Estimates for ideal, clean interfaces

Task: estimate the ML-r2SCAN+rVV10 result for the tetragonal TiAl(110)/D0a Cu3Al(021) interface.
Answer: work per unit area to separate the interface into two free surfaces 3.07 J m⁻²

Q: What does ML-r2SCAN+rVV10 give for the cubic ScB12(110)/cubic TmMg(110) interface?
A: The work per unit area to separate the interface into two free surfaces is 4.07 J m⁻².

Q: What does ML-r2SCAN+rVV10 give for Pt(111) on TaSi2(11−21) (C40 structure) (remark: this method has passed no lab check, and failed one on pairs that react)?
A: The reversible work per unit area to separate the interface into two free surfaces is 4.84 J m⁻².

Task: estimate the ML-r2SCAN+rVV10 result for the hexagonal LaCu2(0001)/rhombohedral RbSmS2(10-11) interface (remark: this method failed a lab check: work of separation).
Answer: work per unit area to separate the interface into two free surfaces 1.32 J m⁻²

Q: What does ML-r2SCAN+rVV10 give for the anti-ThCr2Si2-type Gd2BiO2(001)/tetragonal LaCuOSe(102) interface (remark: this method failed a lab check: work of separation)?
A: The work per unit area to separate the interface into two free surfaces is 1.64 J m⁻².

Q: What does ML-r2SCAN+rVV10 give for Pa-3 PtAs2(110) on P42/mnm GeO2(110)?
A: The work per unit area to separate the interface into two free surfaces is 0.93 J m⁻².

Q: What does ML-r2SCAN+rVV10 give for the hexagonal NbB2(10-11)/monoclinic Te2O5(10-1) interface (remark: this method failed a lab check: work of separation)?
A: The work per unit area to separate the interface into two free surfaces is 2.98 J m⁻².

Task: estimate the ML-r2SCAN+rVV10 result for the cubic RbI(100)/cubic ZnS(110) interface.
Answer: work per unit area to separate the interface into two free surfaces 0.27 J m⁻²